Machine-learning estimates for possibly hypothetical materials (not calculations)

[ML-r²SCAN] Al2CoSi4 (P3m1): interband ε_2 at 0.5 eV = 28.4
[ML-r²SCAN] Rh6NiGa (R-3): interband ε_2 at 0.5 eV = 168
[ML-r²SCAN] triclinic Zr2Mn2Pd4Rh (P1): interband ε_2 at 0.5 eV = 53
[ML-r²SCAN] hexagonal NiP15 (P-6m2): interband ε_2 at 0.5 eV = 17.6
[ML-r²SCAN] monoclinic ZrPtZn11 (C2/m): interband ε_2 at 0.5 eV = 89
[ML-r²SCAN] hexagonal AuRuB (P-6m2): interband ε_2 at 0.5 eV = 42.4
[ML-r²SCAN] tetragonal Fe5As4 (I4/m): interband ε_2 at 0.5 eV = 47
[ML-r²SCAN] tetragonal SrGePd7Pt (I4/mmm): interband ε_2 at 0.5 eV = 74
[ML-r²SCAN] tetragonal TiPtAg (P4/nmm): interband ε_2 at 0.5 eV = 23.4
[ML-r²SCAN] orthorhombic Mg14IrGa (Amm2): interband ε_2 at 0.5 eV = 145
[ML-r²SCAN] orthorhombic HfCo5P2 (Immm): interband ε_2 at 0.5 eV = 56
[ML-r²SCAN] orthorhombic NiPdTe2 (Immm): interband ε_2 at 0.5 eV = 45.4
[ML-r²SCAN] orthorhombic Ti3NS2 (Immm): interband ε_2 at 0.5 eV = 50
[ML-r²SCAN] orthorhombic ScPt2B3 (Cmcm): interband ε_2 at 0.5 eV = 29.0
[ML-r²SCAN] Mg3Ga6Al (Immm): interband ε_2 at 0.5 eV = 142
[ML-r²SCAN] cubic Pd2TaGa (Fm-3m): interband ε_2 at 0.5 eV = 28.8
[ML-r²SCAN] monoclinic Co2Y3Zn7 (P2/m): interband ε_2 at 0.5 eV = 93
[ML-r²SCAN] tetragonal Sr3Zr6Al9Ir3Rh2 (I4mm): interband ε_2 at 0.5 eV = 56
[ML-r²SCAN] SrAu (Cmcm): interband ε_2 at 0.5 eV = 33.7
[ML-r²SCAN] BaSmAl4 (F-43m): interband ε_2 at 0.5 eV = 75
[ML-r²SCAN] hexagonal Ta3BiB2 (P63/mmc): interband ε_2 at 0.5 eV = 61
[ML-r²SCAN] orthorhombic Y3In7Al2 (Cmmm): interband ε_2 at 0.5 eV = 79
[ML-r²SCAN] La3Fe7As4 (C2/m): interband ε_2 at 0.5 eV = 42.6
[ML-r²SCAN] orthorhombic Ca2LaHfPt3 (Cmcm): interband ε_2 at 0.5 eV = 59